Machine-learning estimates, not calculations

Calculations on RuB2(110) (Pmmn) grown on Al(100) (Fm-3m) with ML-estimated r2SCAN+rVV10 yield a work per unit area to separate the interface into two free surfaces of 2.81 J m-2.
With ML-estimated r2SCAN+rVV10, we obtain for Cu(111) (Fm-3m) grown on ZrS2(0001) (P-3m1) (remark: this method failed a lab check: work of separation) a work per unit area to separate the interface into two free surfaces of 0.93 J m-2.
Calculations on R-3m Sb(0001) on Cmce Ga(100) with ML-estimated r2SCAN+rVV10 yield a work per unit area to separate the interface into two free surfaces of 0.66 J m-2.
Calculations on R-3m RbDyO2(10-14) on R-3m BaGeF6(10-10) with ML-estimated r2SCAN+rVV10 yield a work per unit area to separate the interface into two free surfaces of 0.69 J m-2.